Estimated by a model fitted to DFT

* cubic cadmium telluride, complex of a vanadium interstitial and a nickel interstitial: ML-predicted HSE06 (remark: shallow levels aren't counted) (3+/2+) charge transition level below the CBM 1.38 eV
* β-Ga2O3 (C2/m), Sc on Ga's site next to interstitial O: surrogate HSE06 (remark: shallow levels aren't counted) (0/2−) charge transition level below the CBM 1.14 eV